- As2S3 (P-1), point defect S_As, defect formation energy minimized over growth conditions: ML-r2SCAN+rVV10 with HSE06 band edges (remark: further charges may be stable) formation energy with the Fermi level at midgap 1.04 eV
- amorphous S-Ge (34 at.% Ge, balance S): ML-r2SCAN+D3 (remark: a learned potential made the glass) predicted band gap Eg excluding band-tail states 2.30 eV
- Mn6TeO12 (R-3), (02-21) surface, from the bulk band edges: ML-r2SCAN E_vac − E_VBM 6.07 eV
- In0.8125Al0.1875As0.1875P0.8125/Al0.6875Ga0.3125As0.3125Sb0.6875 heterojunction, coherently strained to (001)-oriented InP: ML-HSE06 + spin-orbit coupling (remark: this method failed a lab check) conduction band lineup (Al0.6875Ga0.3125As0.3125Sb0.6875 measured from In0.8125Al0.1875As0.1875P0.8125) 0.54 eV
- Ag6ZnS6 (P6/mmm): ML-r2SCAN predicted VBM–CBM gap 0.00 eV
- ZnSiO3 (P-1), point defect O_i, defect formation energy minimized over growth conditions: ML-r2SCAN with HSE06 band edges (remark: further charges may be stable) formation energy with the Fermi level at midgap 3.04 eV
- Dy3CuGeSe7 (P63), Ni on Ge's site: ML-HSE06 (remark: further charges may be stable; 4f levels left out) ε(+/0) − Ev 0.01 eV
- amorphous Hf77Si23 oxide: ML-r2SCAN (remark: a learned potential made the glass) E_form -3.08 eV/atom
- amorphous Ba47Al36Zr17 oxide: ML-r2SCAN+rVV10 (remark: a learned potential made the glass) mass density 4.68 g/cm³
- Ti4P3 on top of diamond(100): ML-r2SCAN with HSE06 band edges (remark: this method failed a lab check) Schottky barrier Φn 3.95 eV
- rhombohedral Bi(01-12) contact to anti-Ruddlesden–Popper Ca4Bi2O(001): ML-r2SCAN+rVV10 with HSE06 band edges (remark: this method failed a lab check) Schottky barrier Φn 0.99 eV
- Tl3SiTe3(1-11) slab (P-1): ML-r2SCAN+rVV10 surface energy γ 0.26 J m-2